A fitted model's guesses for materials that may not exist (not first-principles results)

formula & symmetry & theory & remark & result \\
\hline
Sm3Hf6Fe2Co11 & P21/m & ML-r²SCAN & 4f moments left out & log-log slope of magnetic moment versus volume 1.22 \\
HgInGaTeS3 & P1, #1 & ML-r2SCAN+rVV10 and r2SCAN & - & maximum longitudinal piezoelectric strain coefficient 10.2 pC/N \\
Im-3m Ta (110)/R-3m PtTe (0001) interface & - & ML-r2SCAN+rVV10 & - & contact potential difference Φ(Ta) − Φ(PtTe) 0.16 eV \\
AgSmI6 & P-1, #2 & ML-r2SCAN shifted to the HSE06 gap & - & direct contribution to the absorption coefficient at 589 nm 11.9 per μm \\
La4Ta8Ni4BiPd3 & P1, #1 & ML-r²SCAN & - & E 104 GPa \\
K3Fe2As3 & Cmce, #64 & ML-r2SCAN+rVV10 & - & mh* (∥ c) 1.38 m₀ \\
Zr3Ti9Fe2Sn3Ge & P63/mmc, #194 & ML-r²SCAN & - & root-mean-square Fermi velocity 1.93 ×10⁵ m/s \\
Sr2Hf4Al8Os5 & P4/mmm & ML-r²SCAN & - & spin polarisation at the Fermi level 3 % \\
Pr3RuBr3 & P31m & ML-r2SCAN+rVV10 & - & ε2 at 3 eV excluding the intraband (Drude) term 8.0 \\
Bi3Te4O10Cl5 & C2/m & ML-r2SCAN+rVV10 & - & elastic stiffness constant C11 82 GPa \\
TaAl6Zn5 & Cmmm, #65 & ML-r²SCAN & - & reflectivity for light of wavelength 633 nm 65.7 % \\
Ca2RhPb6W & P41212, #92 & ML-r²SCAN & - & DOS at EF 0.456 per eV per atom \\